Calculated results with some random noise added

{"compound": "zinc-blende GaP", "space_group": "F-43m", "system": "Si substituting for Ga with Si substituting for Ga as its nearest neighbour", "method": "approximate HSE06", "energy released by the reaction Si_Ga(+1) + Si_Ga(+1) → Si_Ga–Si_Ga(+2) [eV]": -0.74}
{"compound": "4H-SiC", "system": "Ga on Si's site next to Si on C's site", "method": "approximate HSE06", "remark": "Ga_Si–Si_C can rearrange into a lower defect", "neutral-state association energy [eV]": 1.09}
{"compound": "θ-Al2O3", "system": "complex of hafnium on the aluminum site and a missing aluminum atom", "method": "approximate HSE06", "complex binding energy for total charge -1 [eV]": 1.59}
{"compound": "wurtzite GaN", "system": "nearest-neighbor pair of an O atom occupying a N site and Li at a Ga site", "method": "approximate HSE06", "binding energy in the neutral charge state [eV]": 3.62}
{"compound": "silicon", "system": "Bi_Si-Cl_i complex", "method": "approximate HSE06", "binding energy for all-neutral constituents [eV]": 0.31}
{"compound": "beta-Ga2O3", "space_group": "C2/m", "system": "H at an interstitial site immediately neighbouring the In_Ga substitutional defect", "method": "approximate HSE06", "complex binding energy with E_F at the host's own trapped hole's level [eV]": -0.22}
{"compound": "periclase (MgO)", "system": "nearest-neighbour configuration of a vacancy on the O sublattice and a single B atom replacing Mg", "method": "approximate HSE06", "remark": "B_Mg–v_O can rearrange into a lower defect", "neutral-state association energy [eV]": 0.53}
{"compound": "monoclinic ZrO2", "system": "Al on Zr's site next to F on O's site", "method": "approximate HSE06", "binding energy (positive if they attract) (between neutral defects) [eV]": 4.5}
{"compound": "fluorite CaF2", "system": "first-neighbour pair formed by the O_F substitutional defect and the V_Ca defect", "method": "approximate HSE06", "remark": "the host may rearrange around O_F–v_Ca(-1); O_F–v_Ca can rearrange into a lower defect; the host may rearrange around v_Ca(0)", "neutral binding energy [eV]": 1.17}
{"compound": "c-BN", "system": "single S atom replacing N and Be at a site normally held by B on neighbouring sites", "method": "approximate HSE06", "energy lowering upon pairing, Be_B(-1) + S_N(+1) → Be_B–S_N(0) [eV]": 1.08}
{"compound": "C", "space_group": "Fd-3m", "system": "S at a site normally held by C immediately neighbouring Mg at a site normally held by C", "method": "approximate HSE06", "binding energy with the Fermi level at the valence band's top [eV]": 1.08}
{"compound": "2H-WS2", "system": "Cl-on-S substitution and the Cl-on-S substitution side by side", "method": "approximate HSE06", "association energy for Cl_S(0) + Cl_S(0) + e⁻ → Cl_S–Cl_S(-1) [eV]": 0.34}